Surrogate-model predictions

* monoclinic hafnium dioxide (P21/c, no. 14), In_Hf-Mo_Hf associate: estimated HSE06 hybrid DFT (remark: shallow levels aren't counted) charge-state transition level (+/0) referenced to the VBM 2.84 eV